Estimated by a model fitted to DFT

Calculations on the cubic SrTiO3(110)/rock-salt LiF(100) interface with estimated r2SCAN+rVV10 yield an ideal work of separation of 0.4 J/m2.

Calculations on the cubic FeRh(100)/C15 PrMg2(100) interface with estimated r2SCAN+rVV10 yield an ideal work of separation of 3.15 J/m2.

Calculations on P63/mcm Sc5Si3(0001) on P6322 Ni3N(0001) with estimated r2SCAN+rVV10 yield an ideal work of separation of 3.93 J/m2.

With estimated r2SCAN+rVV10, we obtain for the β′-TaRu(101)/orthorhombic BeSiN2(010) interface (remark: this method failed a lab check: work of separation) an ideal work of separation of 2.74 J/m2.

Calculations on CoAl(110) on CdF2(111) (fluorite structure) with estimated r2SCAN+rVV10 (remark: this method failed a lab check: a work of adhesion's change between two substrates) yield an ideal work of separation of 1.06 J/m2.

With estimated r2SCAN+rVV10, we obtain for the cubic SrTl(111)/hexagonal GaN(0001)A interface (remark: this method failed a lab check: work of separation) an ideal work of separation of 2.46 J/m2.

Calculations on B-terminated aluminium diboride-type ScB2(11−21) with a Sr(111) overlayer with estimated r2SCAN+rVV10 (remark: this method has passed no lab check, and failed one on pairs that react) yield an ideal work of separation of 2.22 J/m2.

Calculations on S-terminated 211 MAX-type Ti2SC(0001) with an Ir(001) overlayer with estimated r2SCAN+rVV10 (remark: this method has passed no lab check, and failed one on pairs that react) yield an ideal work of separation of 2.7 J/m2.

Calculations on R-3m NaHF2(01-12) on Pnnm In4Se3(010) with estimated r2SCAN+rVV10 yield an ideal work of separation of 0.18 J/m2.

With estimated r2SCAN+rVV10, we obtain for the hexagonal Ru(10-11)/tetragonal CuAl2(110) interface an ideal work of separation of 5.12 J/m2.

Calculations on the orthorhombic FeSe2(101)/hexagonal InGaO3(11-20) interface with estimated r2SCAN+rVV10 yield an ideal work of separation of 0.86 J/m2.

With estimated r2SCAN+rVV10, we obtain for the cubic LaPd3(110)/orthorhombic SrZrO3(001) interface (remark: this method failed a lab check: work of separation) an ideal work of separation of 1.87 J/m2.